Cd8Te7Se [F-43m], (331) surface by ML-r²SCAN -> surface energy γ 0.34 J/m^2
Mg<sub>2</sub>Ga<sub>2</sub>O<sub>3</sub> [Cm, monoclinic] by ML-r²SCAN -> plasma frequency 3.52 eV
Li<sub>5</sub>Ti<sub>6</sub>As<sub>6</sub>N<sub>4</sub> [P6<sub>3</sub>22, hexagonal] by ML-r²SCAN -> predicted energy gap 0.00 eV
Ca<sub>3</sub>WO<sub>6</sub> [P-42<sub>1</sub>m, tetragonal] by ML-r2SCAN+rVV10 -> predicted energy gap 3.54 eV